{"formula": "RhSc–hafnium oxide interface, interfacial oxygen 2 nm⁻²", "xc": "ML-r2SCAN meta-GGA", "remark": "a learned potential made the glass; this method failed a lab check", "effective work function of the metal on the dielectric [eV]": 3.77}
{"formula": "rhenium–hafnium oxide interface, interfacial oxygen 7 nm⁻²", "xc": "ML-r2SCAN meta-GGA", "remark": "a learned potential made the glass; this method failed a lab check", "effective work function of the metal on the dielectric [eV]": 4.84}
{"formula": "crystalline Hf3MoC4–alumina interface, interfacial oxygen 7 nm⁻²", "xc": "ML-r2SCAN meta-GGA", "remark": "a learned potential made the glass; this method failed a lab check", "effective work function of the metal on the dielectric [eV]": 4.27}
{"formula": "Hf3W–hafnium oxide interface", "xc": "ML-r2SCAN meta-GGA", "remark": "a learned potential made the glass; this method failed a lab check", "effective work function of the metal on the dielectric [eV]": 3.49}
{"formula": "crystalline Zr3Nb–zirconia interface", "xc": "ML-r2SCAN meta-GGA", "remark": "a learned potential made the glass; this method failed a lab check", "effective work function of the metal on the dielectric [eV]": 3.60}
{"formula": "crystalline MoTa–zirconia interface, interfacial oxygen 4.5 nm⁻²", "xc": "ML-r2SCAN meta-GGA", "remark": "a learned potential made the glass; this method failed a lab check", "effective work function of the metal on the dielectric [eV]": 3.98}
{"formula": "crystalline AgAl–hafnium oxide interface, interfacial oxygen 2 nm⁻²", "xc": "ML-r2SCAN meta-GGA", "remark": "a learned potential made the glass; this method failed a lab check", "effective work function of the metal on the dielectric [eV]": 3.69}
{"formula": "Bi3Sb–silica interface", "xc": "ML-r2SCAN meta-GGA", "remark": "a learned potential made the glass; this method failed a lab check", "effective work function of the metal on the dielectric [eV]": 4.04}
{"formula": "Au3Ga–silica interface", "xc": "ML-r2SCAN meta-GGA", "remark": "a learned potential made the glass; this method failed a lab check", "effective work function of the metal on the dielectric [eV]": 4.45}
{"formula": "NiW–alumina interface", "xc": "ML-r2SCAN meta-GGA", "remark": "a learned potential made the glass; this method failed a lab check", "effective work function of the metal on the dielectric [eV]": 4.24}
{"formula": "largely disordered PtY–hafnium silicate interface", "xc": "ML-r2SCAN meta-GGA", "remark": "a learned potential made the glass; this method failed a lab check", "effective work function of the metal on the dielectric [eV]": 3.73}
{"formula": "Ta3Si–alumina interface", "xc": "ML-r2SCAN meta-GGA", "remark": "a learned potential made the glass; this method failed a lab check", "effective work function of the metal on the dielectric [eV]": 3.94}
{"formula": "largely disordered BeMo–hafnium oxide interface, interfacial oxygen 2 nm⁻²", "xc": "ML-r2SCAN meta-GGA", "remark": "a learned potential made the glass; this method failed a lab check", "effective work function of the metal on the dielectric [eV]": 4.03}
{"formula": "AlTc on amorphous SiO2", "xc": "ML-r2SCAN meta-GGA", "remark": "a learned potential made the glass; this method failed a lab check", "effective work function of the metal on the dielectric [eV]": 4.04}
{"formula": "crystalline TaWN2 on amorphous HfO2 with 7 O/nm² between them", "xc": "ML-r2SCAN meta-GGA", "remark": "a learned potential made the glass; this method failed a lab check", "effective work function of the metal on the dielectric [eV]": 5.06}
{"formula": "MnSi3–hafnium silicate interface", "xc": "ML-r2SCAN meta-GGA", "remark": "a learned potential made the glass; this method failed a lab check", "effective work function of the metal on the dielectric [eV]": 4.35}
{"formula": "NbHf on amorphous ZrO2", "xc": "ML-r2SCAN meta-GGA", "remark": "a learned potential made the glass; this method failed a lab check", "effective work function of the metal on the dielectric [eV]": 3.78}
{"formula": "InZr–zirconia interface, interfacial oxygen 2 nm⁻²", "xc": "ML-r2SCAN meta-GGA", "remark": "a learned potential made the glass; this method failed a lab check", "effective work function of the metal on the dielectric [eV]": 3.72}
{"formula": "largely disordered HfTl on amorphous HfO2", "xc": "ML-r2SCAN meta-GGA", "remark": "a learned potential made the glass; this method failed a lab check", "effective work function of the metal on the dielectric [eV]": 3.55}
{"formula": "Sc3Hf–zirconia interface", "xc": "ML-r2SCAN meta-GGA", "remark": "a learned potential made the glass; this method failed a lab check", "effective work function of the metal on the dielectric [eV]": 3.60}
{"formula": "crystalline Pd on amorphous HfO2 with 7 O/nm² between them", "xc": "ML-r2SCAN meta-GGA", "remark": "a learned potential made the glass; this method failed a lab check", "effective work function of the metal on the dielectric [eV]": 6.35}
{"formula": "crystalline Mo3AlN4–hafnium oxide interface, interfacial oxygen 2 nm⁻²", "xc": "ML-r2SCAN meta-GGA", "remark": "a learned potential made the glass; this method failed a lab check", "effective work function of the metal on the dielectric [eV]": 4.26}
{"formula": "largely disordered MgV–alumina interface", "xc": "ML-r2SCAN meta-GGA", "remark": "a learned potential made the glass; this method failed a lab check", "effective work function of the metal on the dielectric [eV]": 3.32}
{"formula": "crystalline LaZrN2–alumina interface", "xc": "ML-r2SCAN meta-GGA", "remark": "a learned potential made the glass; this method failed a lab check", "effective work function of the metal on the dielectric [eV]": 3.20}
{"formula": "Nb3Si–hafnium oxide interface", "xc": "ML-r2SCAN meta-GGA", "remark": "a learned potential made the glass; this method failed a lab check", "effective work function of the metal on the dielectric [eV]": 3.78}
{"formula": "crystalline Ru3Pt on amorphous Al2O3", "xc": "ML-r2SCAN meta-GGA", "remark": "a learned potential made the glass; this method failed a lab check", "effective work function of the metal on the dielectric [eV]": 5.09}
{"formula": "crystalline MoNb on amorphous Al2O3 with 4.5 O/nm² between them", "xc": "ML-r2SCAN meta-GGA", "remark": "a learned potential made the glass; this method failed a lab check", "effective work function of the metal on the dielectric [eV]": 4.35}
{"formula": "ZnSi–alumina interface", "xc": "ML-r2SCAN meta-GGA", "remark": "a learned potential made the glass; this method failed a lab check", "effective work function of the metal on the dielectric [eV]": 4.00}
{"formula": "Hf3Co–hafnium oxide interface", "xc": "ML-r2SCAN meta-GGA", "remark": "a learned potential made the glass; this method failed a lab check", "effective work function of the metal on the dielectric [eV]": 3.48}
{"formula": "IrNi–silica interface", "xc": "ML-r2SCAN meta-GGA", "remark": "a learned potential made the glass; this method failed a lab check", "effective work function of the metal on the dielectric [eV]": 4.57}
{"formula": "crystalline CoScN2–hafnium silicate interface, interfacial oxygen 2 nm⁻²", "xc": "ML-r2SCAN meta-GGA", "remark": "a learned potential made the glass; this method failed a lab check", "effective work function of the metal on the dielectric [eV]": 4.66}
{"formula": "crystalline Hf3TaC4–hafnium oxide interface", "xc": "ML-r2SCAN meta-GGA", "remark": "a learned potential made the glass; this method failed a lab check", "effective work function of the metal on the dielectric [eV]": 4.08}